Predictions of a model fitted to DFT for materials that may not exist (not first-principles results)

[ML-r2SCAN with HSE06's shift] amorphous In29As3S62Te6 (remark: a learned potential made the glass; this method failed a lab check): estimated Eg (Tauc) = 1.6 eV
[ML-r2SCAN with HSE06's shift] amorphous Ga7Ge27Sb21Te45 (remark: a learned potential made the glass; this method failed a lab check): estimated Eg (Tauc) = 0.5 eV
[ML-r2SCAN with HSE06's shift] amorphous Zr0.59Si0.2Sr0.16Hf0.05O1.84 (remark: a learned potential made the glass; this method failed a lab check): estimated Eg (Tauc) = 5.4 eV
[ML-r2SCAN with HSE06's shift] amorphous Ni65Si25B10 oxide (remark: a learned potential made the glass; this method failed a lab check): estimated Eg (Tauc) = 4.6 eV
[ML-r2SCAN with HSE06's shift] amorphous Si0.52Ti0.31Al0.17O1.915 (remark: a learned potential made the glass; this method failed a lab check): estimated Eg (Tauc) = 4.6 eV
[ML-r2SCAN with HSE06's shift] amorphous Ge25S23Te52 (remark: a learned potential made the glass; this method failed a lab check): estimated Eg (Tauc) = 0.8 eV
[ML-r2SCAN with HSE06's shift] amorphous Ag26Si21Te53 (remark: a learned potential made the glass; this method failed a lab check): estimated Eg (Tauc) = 0.7 eV
[ML-r2SCAN with HSE06's shift] amorphous Te75Al25 oxynitride with 67% N (remark: a learned potential made the glass; this method failed a lab check): estimated Eg (Tauc) = 2.4 eV
[ML-r2SCAN with HSE06's shift] amorphous As5Ge2Se86Te7 (remark: a learned potential made the glass; this method failed a lab check): estimated Eg (Tauc) = 1.3 eV
[ML-r2SCAN with HSE06's shift] amorphous La0.44Sc0.39Ga0.17O1.5 (remark: a learned potential made the glass; this method failed a lab check): estimated Eg (Tauc) = 5.2 eV
[ML-r2SCAN with HSE06's shift] amorphous Ge61Ti22Hf17 oxide (remark: a learned potential made the glass; this method failed a lab check): estimated Eg (Tauc) = 4.7 eV
[ML-r2SCAN with HSE06's shift] amorphous LuAlSrOxNy (Lu:Al:Sr = 67:28:5, O:N = 94:6) (remark: a learned potential made the glass; this method failed a lab check): estimated Eg (Tauc) = 4.5 eV